* Hf-Nb-Sc-Zr-O glass (cation ratio Hf:Nb:Sc:Zr = 51:31:13:5): ML-r2SCAN+rVV10 (remark: a learned potential made the glass) elastic modulus (E) 123 GPa
* amorphous Ta92La8 oxide: ML-r2SCAN+rVV10 (remark: a learned potential made the glass) elastic modulus (E) 89 GPa
* Zn-Zr-In-O glass (cation ratio Zn:Zr:In = 63:28:9): ML-r2SCAN+rVV10 (remark: a learned potential made the glass) elastic modulus (E) 105 GPa
* Ga-doped SiO$_{2}$ glass (14 cation % Ga): ML-r2SCAN+rVV10 (remark: a learned potential made the glass) elastic modulus (E) 65 GPa
* Al-Ba-O glass (cation ratio Al:Ba = 65:35): ML-r2SCAN+rVV10 (remark: a learned potential made the glass) elastic modulus (E) 71 GPa
* amorphous Si85Zr15 oxide: ML-r2SCAN+rVV10 (remark: a learned potential made the glass) elastic modulus (E) 66 GPa
* Nb-Ti-Ge-O glass (cation ratio Nb:Ti:Ge = 36:36:28): ML-r2SCAN+rVV10 (remark: a learned potential made the glass) elastic modulus (E) 76 GPa
* B-P-Al-Li-O glass (cation ratio B:P:Al:Li = 74:19:5:2): ML-r2SCAN+rVV10 (remark: a learned potential made the glass) elastic modulus (E) 39.0 GPa
* amorphous Hf42Zr39Ti19 oxide: ML-r2SCAN+rVV10 (remark: a learned potential made the glass) elastic modulus (E) 140 GPa
* silicon-arsenic-tellurium glass (28 at.% Si, 24 at.% As and 48 at.% Te): ML-r2SCAN+rVV10 (remark: a learned potential made the glass) elastic modulus (E) 20.4 GPa
* germanium-antimony-tellurium glass (48 at.% Ge, 11 at.% Sb and 41 at.% Te): ML-r2SCAN+rVV10 (remark: a learned potential made the glass) elastic modulus (E) 33.3 GPa
* molybdenum-nitrogen glass (68 at.% Mo and 32 at.% N): ML-DFT-r2SCAN (remark: a learned potential made the glass; the modulus is about 15% above a fully relaxed glass's) elastic modulus (E) 218 GPa